Estimated by a model fitted to DFT

- baddeleyite-type HfO2, Mg-O pair (Mg_Hf–O_i): ML-hybrid DFT (HSE06) (remark: shallow levels aren't counted) transition level above valence band (0/-2) 1.73 eV